Output of a DFT surrogate for possibly hypothetical materials:

formula, method, remark, result
KTbS2(10-14) [R-3m]/AgI(111)B [F-43m] heterostructure, ML-r2SCAN+rVV10 with HSE06 band edges, 4f levels left out, VBO (KTbS2 relative to AgI) -0.4 eV
HfSe3(001) [P21/m]/MgSiN2(010) [Pna21] heterostructure, ML-r2SCAN+rVV10 with HSE06 band edges, -, VBO (HfSe3 relative to MgSiN2) 0.7 eV